Learned estimates of DFT results for real and hypothetical materials (not calculations)

[ML-r²SCAN] Rb4WO5 (space group No. 79): bulk modulus K = 32.3 GPa
[ML-HSE06] SrCa2P2 (space group P-3m1), (10-13) surface, from the bulk band edges: IP = 3.71 eV
[ML-r²SCAN+rVV10] 1L-MoSi2N4 supported on Pd(100): ideal work of separation (unrelaxed) = 0.70 J/m²
[ML-r²SCAN with HSE06 band edges] ZrMo2 on AlN(10-10) (remark: this method failed a lab check): φBn = 2.57 eV
[ML-r²SCAN+rVV10] Pd7Se2(001) [P2_1/c] with a Nb3Ge(111) [Pm-3n] overlayer (remark: this method failed a lab check): work of separation W_sep = 4.28 J/m²
[ML-r²SCAN] a-Co65Nb22Fe13 (at.%) (remark: a learned potential made the glass; the modulus is about 15% above a fully relaxed glass's): Young's modulus E = 157 GPa
[ML-r²SCAN+rVV10] non-crystalline (Ga2O3)0.439(SnO2)0.561 (remark: a learned potential made the glass): Young's modulus E = 129 GPa
[ML-r²SCAN+rVV10 with HSE06 band edges] monolayer BiOCl on CuZn(110) (remark: this method failed a lab check): φBn = -0.12 eV